Estimated by a model fitted to DFT

hexagonal AuSn (10$\bar{1}$0) on a hexagonal LaGa$_2$ (10$\bar{1}$2) substrate
functional: ML-r²SCAN+rVV10
work of separation: 2.07 J/m²

cubic Rh (111) on a trigonal SrSb$_2$O$_6$ (11$\bar{2}$0) substrate
functional: ML-r²SCAN+rVV10
remark: this method failed a lab check: work of separation
work of separation: 2.08 J/m²